ML-r2SCAN+rVV10 gives I4/mmm RbAgO(110) grown on F-43m BN(110) (remark: this method failed a lab check) an interface separation energy of 0.33 J/m2.
ML-r2SCAN predicts that CdNiRh2C in P4/mmm, no. 123 has an E_f of -0.06 eV atom⁻¹.
ML-r2SCAN predicts that CrPd15Cu4 in Amm2, no. 38 has a bare plasma frequency ω_pl of 3.74 eV.
ML-HSE06 gives LiMn2Si4P6 in P1, no. 1 an estimated band gap of 0.66 eV.